Estimated by a model fitted to DFT

estimated HSE06 gives a nearest-neighbor pair of lanthanum in place of one hafnium atom and barium at a hafnium site in monoclinic HfO2 (P21/c) a binding energy (Fermi level at the conduction band's bottom) of -0.08 eV.
surrogate HSE06 predicts that the Sr_Al-C_i complex in 2H-AlN has a charge-neutral pair binding energy of 2.5 eV.
ML-predicted HSE06 gives Ag on Si's site next to In on Si's site in silicon a binding energy (positive if they attract) (Ag_Si(+1) + In_Si(-1) → Ag_Si–In_Si(0)) of 1.37 eV.
ML-HSE06 gives a nearest-neighbor pair of carbon substituting for zirconium and barium replacing a zirconium atom in m-ZrO2 a binding energy of the pair in charge state +1 of 2.02 eV.
ML-estimated HSE06 predicts that substitutional P on the O site adjacent to Ti occupying one Al site in α-Al2O3 has a stabilization energy of the pair in P_O(+3) + Ti_Al(+1) → P_O–Ti_Al(+4) of -0.61 eV.
ML-predicted HSE06 predicts that the first-neighbour pair formed by the Ta_B substitutional defect and substitutional Al on the B site in bulk hexagonal BN has a binding energy (positive if they attract) (Al_B(0) + Ta_B(+1) → Al_B–Ta_B(+1)) of 0.53 eV.
surrogate HSE06 predicts that the nearest-neighbour pair of the Mn interstitial and B on the Ga sublattice in monoclinic Ga2O3 has a Fermi-level-dependent binding energy at the conduction band's bottom of 0.71 eV.
estimated HSE06 predicts that a Be atom at an interstitial site next to an extra, interstitial H atom in wurtzite GaN (P63mc) has a fixed-charge binding energy (q = +3) of -0.73 eV.
surrogate HSE06 gives the Si monovacancy directly beside Li at a site normally held by Si in 4H-SiC (P63mc) a pair binding energy (Li_Si(0) + v_Si(0) → Li_Si–v_Si(0)) of 1.15 eV.
surrogate HSE06 predicts that the Mg_Ti-Zn_Ti pair in anatase TiO2 has an energy gain upon Mg_Ti(0) + Zn_Ti(0) → Mg_Ti–Zn_Ti(0) of 0.82 eV.
ML-predicted HSE06 gives As on In's site next to P on In's site in zinc-blende InP a binding energy at E_F = the conduction band's bottom of 0.57 eV.
ML-predicted HSE06 predicts that the Nb_Cd-V_Te complex in zinc-blende CdTe has a binding energy, neutral complex from neutral partners of 0.39 eV.